Machine-learning estimates, not calculations

- monoclinic HfO2 in P21/c, Sc replacing a Hf atom next to Se substituting for O: ML-predicted HSE06 (remark: shallow levels aren't counted) (+5/+3) level measured from the valence band maximum 0.99 eV
- 4H-SiC, S atom occupying a C site paired with a S_Si substitution: ML-predicted HSE06 (remark: shallow levels aren't counted) +2/+1 charge-state transition energy above the VBM 2.31 eV
- zinc-blende GaAs, Ba substituting for Ga next to Mg on the Ga site: ML-HSE06 (remark: shallow levels aren't counted) 0/-1 level, VBM-referenced 0.46 eV
- zinc-blende AlAs in F-43m, nearest-neighbour pair of a single Al interstitial and K on the Al sublattice: ML-estimated HSE06 (remark: shallow levels aren't counted) transition level above valence band (+2/+1) 0.53 eV
- hexagonal GaN, 1NN complex of Sr on the Ga sublattice with Si on the N sublattice: ML-predicted HSE06 (remark: shallow levels aren't counted) +4/+2 ionization level above the VBM 0.98 eV
- diamond, first-neighbour pair formed by S substituting for C and the Na interstitial: ML-predicted HSE06 (remark: shallow levels aren't counted) ε(0/-1) above the valence band maximum 4.83 eV
- monoclinic ZrO2 in P21/c, Li on Zr's site next to interstitial Be: ML-predicted HSE06 (remark: shallow levels aren't counted) transition level for +1/-1 relative to the VBM 1.17 eV
- bromellite (BeO), nearest-neighbor pair of a Fe interstitial and Nb in place of one Be atom: ML-predicted HSE06 (remark: shallow levels aren't counted) (0/-1) level measured from the valence band maximum 7.33 eV
- β-Ga2O3, first-neighbour pair formed by a single Ga interstitial and As occupying one O site: ML-estimated HSE06 (remark: shallow levels aren't counted) transition level above valence band (+2/0) 4 eV
- bixbyite In2O3, Na on the In sublattice in the first coordination shell of Cd substituting for In: ML-predicted HSE06 (remark: shallow levels aren't counted) -2/-3 ionization level above the VBM 1.87 eV
- α-Al2O3, complex of substitutional Na on the Al sublattice and a vacancy on the O site: ML-HSE06 (remark: shallow levels aren't counted) transition level above valence band (+1/0) 0.74 eV
- B4 ZnO, Cu-on-Zn substitution as a nearest neighbour of a single Hf atom replacing Zn: estimated HSE06 (remark: shallow levels aren't counted) transition level above valence band (+2/+1) 1.87 eV